Learned estimates of DFT results for materials that may not exist (not first-principles results)

ZrO2 covered by Zr3Co was studied in ML-r²SCAN (remark: a learned potential made the glass), where its unrelaxed work of separation equals 3.9 J/m².
Within ML-r²SCAN, ZrO2 covered by GaLu (remark: a learned potential made the glass) is found to have a unrelaxed work of separation of 3.7 J/m².
Within ML-r²SCAN, HfO2 covered by crystalline Cd, with 7 O/nm² at the interface (remark: a learned potential made the glass) is found to have a unrelaxed work of separation of 3.3 J/m².
HfO2 covered by largely disordered Pb3Zr, with 2 O/nm² at the interface was studied in ML-r²SCAN (remark: a learned potential made the glass), where its unrelaxed work of separation equals 2.4 J/m².
Within ML-r²SCAN, crystalline TiZrC2 on amorphous ZrO2 with 4.5 O/nm² between them (remark: a learned potential made the glass) is found to have a unrelaxed work of separation of 4.2 J/m².
Within ML-r²SCAN, HfSiO4 covered by crystalline RuZrN2, with 2 O/nm² at the interface (remark: a learned potential made the glass) is found to have a unrelaxed work of separation of 2.5 J/m².
ZrO2 covered by crystalline Au3Cr was studied in ML-r²SCAN (remark: a learned potential made the glass), where its unrelaxed work of separation equals 1.2 J/m².
SiO2 covered by Ca3Cu was studied in ML-r²SCAN (remark: a learned potential made the glass), where its unrelaxed work of separation equals 2.9 J/m².
Within ML-r²SCAN, crystalline NbVN2 on amorphous ZrO2 (remark: a learned potential made the glass) is found to have a unrelaxed work of separation of 2.1 J/m².
Within ML-r²SCAN, W3Ir on amorphous Al2O3 (remark: a learned potential made the glass) is found to have a unrelaxed work of separation of 2.5 J/m².
Within ML-r²SCAN, Pd3Tc on amorphous Al2O3 (remark: a learned potential made the glass) is found to have a unrelaxed work of separation of 1.1 J/m².
Within ML-r²SCAN, Al2O3 covered by crystalline Sr3Al, with 4.5 O/nm² at the interface (remark: a learned potential made the glass) is found to have a unrelaxed work of separation of 2.5 J/m².